Approximate values: calculated results with some random noise added.

System: interfacial N occupying As or P lattice sites in the In<sub>0.5</sub>Al<sub>0.5</sub>As/InP(001) heterostructure (1.43×10¹⁴ per cm²); functional: approximate r2SCAN meta-GGA; segregation energy (from the interior of InP): about -0.3 eV.
Within approximate r2SCAN meta-GGA, the segregation energy (from the interior of In0.25Ga0.75N) for the chlorine interstitial at the interface between In<sub>0.25</sub>Ga<sub>0.75</sub>N and the GaN(0001) substrate (2.85×10¹⁴ per cm²) comes to -0.3 eV.
Going by approximate HSE06 hybrid DFT, the segregation energy (from the interior of AlAs) for Ge in place of Al or Ga at the interface of AlAs on GaAs(001) (1.56×10¹⁴ per cm²) should be 0.01 eV.
The approximate HSE06 hybrid DFT number for the segregation energy (from the interior of Ge) of substitutional B on the Ge site at the GaAs/Ge(001) interface (1.55×10¹⁴ per cm²) is -0.1 eV.
If you need the segregation energy (from the interior of AlN) for interfacial Mn occupying Al or Ga lattice sites in the AlN/GaN(0001) heterostructure (2.85×10¹⁴ per cm²) (remark: a nearly equal site gives another shift), approximate HSE06 hybrid DFT gives 0.0 eV.
Our approximate HSE06 hybrid DFT estimate of the segregation energy (from the interior of InP) for Be in place of Al or In at the interface of In0.5Al0.5As on InP(001) (1.43×10¹⁴ per cm²) is about -0.2 eV.
Modelling interfacial S occupying As or P lattice sites in the In<sub>0.5</sub>Ga<sub>0.5</sub>As/InP(001) heterostructure (1.43×10¹⁴ per cm²) with approximate HSE06 hybrid DFT, one finds that the segregation energy (from the interior of In0.5Ga0.5As) is about -0.10 eV.
For the segregation energy (from the interior of Si) of the Si<sub>0.75</sub>Ge<sub>0.25</sub>/Si(001) heterostructure with an interfacial Ge or Si atom replaced by B (1.69×10¹⁴ per cm²) (remark: the alloy is an ordered stand-in), approximate HSE06 hybrid DFT yields about -0.08 eV.
Approximate r2SCAN meta-GGA predicts the segregation energy (from the interior of Si0.5Ge0.5) for the Si<sub>0.5</sub>Ge<sub>0.5</sub>/Si(111) heterostructure with an interfacial Ge or Si atom replaced by C (0.65×10¹⁴ per cm²) (remark: the alloy is an ordered stand-in) to be about -0.1 eV.
